ML estimates for known or invented materials:

an ML model of a dielectric-dependent hybrid + SOC run on Ba0.5Sr0.5Sn0.25Ge0.75O3/Sr0.5Pb0.5HfO3 on SrSnO3(001) (remark: this method failed a lab check) finished: CBO (Sr0.5Pb0.5HfO3 relative to Ba0.5Sr0.5Sn0.25Ge0.75O3) = 2.89 eV
ML-r2SCAN meta-GGA run on amorphous S89Y11 oxide (remark: a learned potential made the glass) finished: per-atom formation energy = -2.17 eV/atom
ML-r2SCAN+rVV10 run on TiO2/Ta2O5-doped HfO2 glass (15.2 mol% TiO2 and 1.5 mol% Ta2O5) (remark: a learned potential made the glass) finished: energy of formation ΔEf = -3.65 eV/atom
ML-r2SCAN meta-GGA run on O-terminated diamond(110) covered by Rh2Si finished: interfacial energy σ = 0.09 J/m^2